# ML estimates for materials that may not exist (not simulated directly)

Calculations on SrCuSn2Ge2Mo2 (I-4m2) with ML-HSE06 yield a predicted E_gap of 0.00 eV.
With ML-QSGW, we obtain for La9Te3MoO12 (P-1) a predicted E_gap of 2.83 eV.
Calculations on CdAl4Sr3O10 (Fd-3m) with ML-HSE06 yield a predicted E_gap of 4.36 eV.
With ML-HSE06, we obtain for ordered SnSe0.8S0.2 (I4/mmm) a predicted E_gap of 0.00 eV.
With ML-HSEsol, we obtain for Al2LaS (R3) a predicted E_gap of 0.00 eV.
With ML-HSE06+D3, we obtain for Sr3SiNi3Te3Se2O9 (P-1) a predicted E_gap of 1.57 eV.
Calculations on WBi2Ra3O9 (P-3c1) with ML-HSE06 yield a predicted E_gap of 2.67 eV.
Calculations on InIrNi2 (Cmmm) with ML-HSE06 yield a predicted E_gap of 0.00 eV.
With ML-HSE06, we obtain for KSn4Al3Ge (P4/nmm) a predicted E_gap of 0.00 eV.
With ML-HSE06, we obtain for KPVO5 (C2/c) a predicted E_gap of 2.51 eV.
With ML-GW (G₀W₀@r2SCAN), we obtain for Zr2ScK3O7 (P6_3/mmc) a predicted E_gap of 5.36 eV.
Calculations on Rh5FrS8 (C2/m) with ML-HSE06 yield a predicted E_gap of 1.32 eV.